{"compound": "Hf8C5", "space_group": "P6_3mc", "method": "ML-r2SCAN meta-GGA", "shear modulus G [GPa]": 111}
{"compound": "BaY2ZnS5", "space_group": "I4/mcm", "method": "ML-r2SCAN meta-GGA", "ε_s": 19.7}
{"compound": "WMo6Cr(111) surface", "space_group": "P4/mmm", "method": "ML-r2SCAN meta-GGA", "γ_surf [J m-2]": 3.26}
{"compound": "CaBi/amorphous ZrO2", "method": "ML-r2SCAN meta-GGA", "remark": "a learned potential made the glass", "unrelaxed W_sep [J m-2]": 2.03}
{"compound": "Ba2CaBPd5Au", "space_group": "R3m", "system": "Au and Ca on each other's sites, charge: 0", "method": "ML-r2SCAN meta-GGA", "formation energy of a pair of neighbouring anti-site defects [eV]": 1.61}
{"compound": "SrMg2As2 (10-11) [P-3m1] on top of PtSn (10-10) [P6_3/mmc]", "method": "ML-r²SCAN+rVV10", "remark": "this method failed a lab check", "W_sep [J m-2]": 1.00}
{"compound": "non-crystalline Nb0.73Ti0.14Ta0.13O2.43", "method": "ML-r²SCAN+rVV10", "remark": "a learned potential made the glass", "modulus of elasticity [GPa]": 74}
{"compound": "MgHgAs4", "space_group": "C2", "method": "ML-r2SCAN meta-GGA", "average LTC at room temperature excluding isotope scattering, from r2SCAN Boltzmann transport calculations [W m⁻¹ K⁻¹]": 1.55}